Approximate values: calculated results with some random noise added.

What does approximate r²SCAN+rVV10 with HSE06 band edges give for the hole barrier of the cubic Yb (111)/trigonal HfS₂ (0001) contact (remark: this method failed a lab check: a barrier's change between two metals on one substrate)? about 1.6 eV.
The approximate r²SCAN with HSE06 band edges functional places the hole barrier for Er₃Si₅/GaAs (100) (remark: this method failed a lab check: a barrier's change between two contacts on one III–V crystal; this method failed a lab check: a barrier's change between two nitrides or other such compounds on Si or Ge; 4f levels left out) at 1.2 eV.
For Pm-3m PdCu3(110) on Pnma GeS(001) (remark: this method failed a lab check: a barrier's change between two metals on one substrate), the hole barrier at the approximate r²SCAN+rVV10 with HSE06 band edges level of theory is about 0.9 eV.
Next is Nb/BeTe (001) (remark: this method failed a lab check: a barrier's change between two contacts on one III–V crystal; this method failed a lab check: a barrier's change between two nitrides or other such compounds on Si or Ge), where approximate r²SCAN with HSE06 band edges puts the hole barrier at about 0.48 eV.
Applied to RuO₂/4H-SiC (0001̄) (remark: this method failed its lab check), approximate r²SCAN with HSE06 band edges gives the hole barrier as 0.85 eV.
At the approximate r²SCAN+rVV10 with HSE06 band edges level, the hole barrier for the Fe2P-type Pd₂Si (101̄0)/cubic K₂O (110) contact (remark: this method failed a lab check: a barrier's change between two metals on one substrate) is 1.22 eV.
According to approximate r²SCAN+rVV10 with HSE06 band edges, the hole barrier for the tetragonal TaO₂ (100)/rhombohedral IrF₃ (0001) contact (remark: this method failed a lab check: a barrier's change between two metals on one substrate) equals 2.09 eV.
Note that the approximate r²SCAN with HSE06 band edges hole barrier for Cr on 3C-SiC(001) (remark: this method failed its lab check) is about 1.94 eV.
The approximate r²SCAN with HSE06 band edges prediction for the hole barrier of RhSn₂/InP (110) (remark: this method failed its lab check) is 0.8 eV.
In this work, the hole barrier for the D019 Ti₃Al (101̄0)/orthorhombic CuSbS₂ (001) contact (remark: this method failed a lab check: a barrier's change between two metals on one substrate) at the approximate r²SCAN+rVV10 with HSE06 band edges level is about 1.3 eV.
Property: hole barrier; system: MoNi₃/Ge (100) (remark: this method failed its lab check); approximate r²SCAN with HSE06 band edges value: about 0.6 eV.
When largely disordered PbTi on amorphous ZrO2 with 2 O/nm² between them (remark: a learned potential made the glass; doubtful) is treated with approximate r²SCAN with HSE06 band edges, the hole barrier is 3.9 eV.
Entry for NiGa on AlSb(001) (remark: this method failed a lab check: a barrier's change between two contacts on one III–V crystal; this method failed a lab check: a barrier's change between two nitrides or other such compounds on Si or Ge): approximate r²SCAN with HSE06 band edges hole barrier = 0.42 eV.
Question: For Pm-3m YPt3(100) on P-42m AgIn5Se8(001) (remark: this method failed a lab check: a barrier's change between two metals on one substrate), what is the hole barrier in approximate r²SCAN+rVV10 with HSE06 band edges? Answer: 0.22 eV.
